Learned estimates of DFT results for known or invented materials:

1. a-Ge$_{0.7}$Mg$_{0.3}$O$_{1.03}$N$_{0.44}$/gallium nitride interface: ML-r²SCAN with hybrid band edges (remark: a learned potential made the glass; this method failed a lab check) ΔE$_c$ (barrier for electrons) 0.80 eV
2. W (wolfram) (Im$\bar{3}$m), Sr at infinite dilution: ML-r2SCAN meta-GGA solution energy E$_{sol}$ (elemental solute reference) 6.27 eV
3. Ca$_9$GaNi$_3$BPd$_3$ (P6/mmm): ML-r2SCAN meta-GGA modulus of rigidity (G) 20.1 GPa
4. a-ZrO$_2$–crystalline Ti$_3$Ru interface: ML-r2SCAN meta-GGA (remark: a learned potential made the glass) unrelaxed W$_{sep}$ 4.57 J m⁻²
5. melt-quenched amorphous Se$_{0.75}$Sb$_{0.15}$Ge$_{0.1}$: ML-r²SCAN+rVV10 (remark: a learned potential made the glass) formation energy relative to the pure elements -0.09 eV/atom
6. CsRb$_3$Ba$_2$LiBr$_9$ (P1): ML-r²SCAN+rVV10 average electron effective mass 0.44 m_e
7. silver scandium oxide AgScO$_2$ (P$\bar{3}$m1), T = 300 K: ML-r²SCAN+rVV10 k$_L$ (no isotope scattering) 16.9 W/m·K
8. amorphous Si63H30Ta7 at 2.216 g/cm³: ML-r²SCAN+rVV10 (remark: a learned potential made the glass) Young's modulus E 95 GPa
9. a-Hf$_{0.9}$Sc$_{0.1}$O$_{1.95}$/1L tungsten disulfide interface: ML-r²SCAN with hybrid band edges (remark: a learned potential made the glass; this method failed a lab check) ΔE$_c$ (barrier for electrons) 1.96 eV
10. magnesium cobalt fluoride MgCoF$_4$ (I4$_1$md): ML-r²SCAN+U formation energy per atom -3.11 eV/atom
11. scandium telluride ScTe$_3$ (Cmcm): ML-r²SCAN+rVV10 formation energy per atom -0.85 eV/atom
12. LaRbP$_2$Te$_6$ homobilayer: ML-r²SCAN+rVV10 (remark: this method failed a lab check) interlayer separation energy 0.270 J m⁻²
13. InI$_3$ (indium triiodide) (R$\bar{3}$): ML-r²SCAN and r²SCAN+rVV10 optical permittivity ε$_{opt}$ 5.19
14. copper hafnium iodide Cu$_2$HfI$_6$ (Pc): ML-r²SCAN+rVV10 modulus of rigidity (G) 8.2 GPa
15. SrVO3 on CdTe(001): ML-r²SCAN with HSE06 band edges (remark: this method failed a lab check) Schottky barrier to the conduction band 0.39 eV
16. sodium indium sulfide Na$_3$InS$_3$ (C2/c): ML-r2SCAN meta-GGA (remark: without LO-TO splitting) highest Γ-point phonon frequency 347 cm^-1
17. lithium manganese titanium fluoride LiMnTiF$_7$ (R3): ML-r²SCAN+U estimated band gap E$_g$ 3.06 eV
18. RuSn$_2$ intermetallic (Cmce), (021) slab: ML-r2SCAN meta-GGA work function Φ 4.43 eV
19. xenon(111) deposited on cubic germanium telluride (100), lattice match 2: ML-r²SCAN+rVV10 with HSE06 band edges valence-band edge of Xe above that of GeTe -3.81 eV
20. RhSn2 on In2AsP(110): ML-r2SCAN meta-GGA interfacial energy 0.76 J m⁻²
21. melt-quenched amorphous aluminum hafnium silicon oxynitride (Hf/(Al+Hf+Si) = 0.23, Si/(Al+Hf+Si) = 0.07, N/(N+O) = 0.34): ML-r2SCAN meta-GGA (remark: a learned potential made the glass) total dielectric constant (electronic + ionic) 12.0
22. a-HfO$_2$–Sr$_3$Si interface, with 2 O/nm² at the interface: ML-r2SCAN meta-GGA (remark: a learned potential made the glass; this method failed a lab check) effective work function (EWF) 3.28 eV
23. MnFeNi$_2$ intermetallic (P4/mmm), (310) slab: ML-r2SCAN meta-GGA surface formation energy 2.38 J m⁻²
24. melt-quenched amorphous Te$_{0.81}$Ge$_{0.12}$Ga$_{0.07}$: an ML model of a learned potential specific mass 5.45 g/cc
25. strontium calcium cadmium fluoride Sr$_2$CaCdF$_8$ (Pmm2): ML-r2SCAN meta-GGA static k value 8.8
26. interface of aluminum arsenide with In$_{0.3125}$Al$_{0.6875}$As$_{0.875}$P$_{0.125}$, coherently strained to (001)-oriented In$_{0.1875}$Al$_{0.8125}$P: ML-HSE06 + spin-orbit coupling (remark: this method failed a lab check) valence-band edge of AlAs above that of In$_{0.3125}$Al$_{0.6875}$As$_{0.875}$P$_{0.125}$ -0.26 eV
27. GeSb (C2/m): ML-r²SCAN+rVV10 average electron effective mass 0.190 m_e
28. nitrogen in tantalum at 650 K: ML-r2SCAN meta-GGA Gibbs free energy of grain boundary segregation -1.28 eV
29. MgBrCl (magnesium chloride bromide) (P2$_1$/m): ML-r²SCAN and r²SCAN+rVV10 optical permittivity ε$_{opt}$ 3.03
30. titanium nitride/silicon(111) Schottky contact, with interfacial Ga: ML-r²SCAN with HSE06 band edges (remark: this method failed a lab check) Schottky barrier to the conduction band 0.58 eV
31. Ca$_3$Co$_3$(PO$_4$)$_4$ (P2$_1$/c): ML-r²SCAN+U average electron effective mass 41 m_e
32. Li$_3$Te$_5$Pd$_2$ (Immm): ML-r2SCAN meta-GGA plasma frequency 3.85 eV